A fitted model's guesses.

ML-r2SCAN+rVV10 run on Pb(110) (Fm-3m) on top of Bi2Se3(0001) (R-3m) (remark: this method failed a lab check) finished: work of separation per unit area = 0.41 J/m²
ML-r2SCAN+rVV10 run on Mo5Si3(100) (I4/mcm) on top of BaWO4(001) (I41/a) (remark: this method failed a lab check) finished: work of separation per unit area = 1.29 J/m²
ML-r2SCAN+rVV10 run on MgS(100) (Fm-3m) on top of NdZn(111) (Pm-3m) (remark: this method failed a lab check) finished: work of separation per unit area = 1.10 J/m²
ML-r2SCAN+rVV10 run on MgF2(100) (P42/mnm) on top of Dy2O3(110) (Ia-3) (remark: this method failed a lab check) finished: work of separation per unit area = 1.04 J/m²